Cu (100)/InPO4 (011) interface / ML-r²SCAN+rVV10 with HSE06 band edges (remark: this method failed a lab check) / n-type Schottky barrier height 1.5 eV
Ccce AuSn4(010) on Pm-3m RbCaF3(110) / ML-r²SCAN+rVV10 with HSE06 band edges (remark: this method failed a lab check) / n-type Schottky barrier height 2.9 eV
TiRu (110)/SrAs (10-10) interface / ML-r²SCAN+rVV10 with HSE06 band edges (remark: this method failed a lab check) / n-type Schottky barrier height -0.1 eV
NbTe2 (20-1)/InGaO3 (0001) interface / ML-r²SCAN+rVV10 with HSE06 band edges (remark: this method failed a lab check) / n-type Schottky barrier height 0.3 eV
AlB2-type YSi2 (10-10)/KGa3 (112) interface / ML-r²SCAN+rVV10 with HSE06 band edges (remark: this method failed a lab check) / n-type Schottky barrier height 0.4 eV
Mo3Ge (100)/HgCdTe2 (100) [zincblende (110)] interface / ML-r²SCAN+rVV10 with HSE06 band edges (remark: this method failed a lab check) / n-type Schottky barrier height -0.3 eV
TiAl3 (101)/BaMoO4 (101) interface / ML-r²SCAN+rVV10 with HSE06 band edges (remark: this method failed a lab check) / n-type Schottky barrier height 0.5 eV
NbSi2 (10-10)/cubic CdSe (110) interface / ML-r²SCAN+rVV10 with HSE06 band edges (remark: this method failed a lab check) / n-type Schottky barrier height -0.1 eV
TaP (101)/BaZnO2 (10-10) interface / ML-r²SCAN+rVV10 with HSE06 band edges (remark: this method failed a lab check) / n-type Schottky barrier height 0.9 eV
P-6m2 MoP(10-10) on F-43m AlP(110) / ML-r²SCAN+rVV10 with HSE06 band edges (remark: this method failed a lab check) / n-type Schottky barrier height 0.6 eV
P-3m1 Sc2C(0001) on P21/c La2SiO5(010), fit 2 / ML-r²SCAN+rVV10 with HSE06 band edges (remark: this method failed a lab check) / n-type Schottky barrier height 1.3 eV
TiSb2 (110)/TlBiTe2 (10-14) interface / ML-r²SCAN+rVV10 with HSE06 band edges (remark: this method failed a lab check) / n-type Schottky barrier height -0.3 eV
Ta2N (10-10)/Sr3V2O8 (0001) interface / ML-r²SCAN+rVV10 with HSE06 band edges (remark: this method failed a lab check) / n-type Schottky barrier height 0.4 eV
NbGe2 (0001)/Nb2Se9 (010) interface / ML-r²SCAN+rVV10 with HSE06 band edges (remark: this method failed a lab check) / n-type Schottky barrier height 0.8 eV
Cr2AlC (0001)/MgI2 (0001) interface / ML-r²SCAN+rVV10 with HSE06 band edges (remark: this method failed a lab check) / n-type Schottky barrier height 0.8 eV
WSi2 (101)/NbFeSb (100) interface / ML-r²SCAN+rVV10 with HSE06 band edges (remark: this method failed a lab check) / n-type Schottky barrier height 0.4 eV
NbRu (101)/SnNb2O6 (100) interface / ML-r²SCAN+rVV10 with HSE06 band edges (remark: this method failed a lab check) / n-type Schottky barrier height 0.5 eV
TmTl (110)/SnWO4 (010) interface / ML-r²SCAN+rVV10 with HSE06 band edges (remark: this method failed a lab check; 4f levels left out) / n-type Schottky barrier height 0.0 eV
Co2Si (100)/NdGaO3 (001) interface / ML-r²SCAN+rVV10 with HSE06 band edges (remark: this method failed a lab check; 4f levels left out) / n-type Schottky barrier height 2.4 eV
Sn (100)/CaH2 (100) interface / ML-r²SCAN+rVV10 with HSE06 band edges (remark: this method failed a lab check) / n-type Schottky barrier height 1.8 eV
P42/mnm IrO2(100) on Cmcm NaAlF4(010) / ML-r²SCAN+rVV10 with HSE06 band edges (remark: this method failed a lab check) / n-type Schottky barrier height 4.8 eV
Ti2AlC (0001)/Cu2ZnGeSe4 (001) interface / ML-r²SCAN+rVV10 with HSE06 band edges (remark: this method failed a lab check) / n-type Schottky barrier height 0.4 eV
V3B4 (001)/BaF2 (111) interface / ML-r²SCAN+rVV10 with HSE06 band edges (remark: this method failed a lab check) / n-type Schottky barrier height 1.5 eV
Nb6C5 (110)/AlGaN2 (010) [wurtzite (10-10)] interface / ML-r²SCAN+rVV10 with HSE06 band edges (remark: this method failed a lab check) / n-type Schottky barrier height 1.8 eV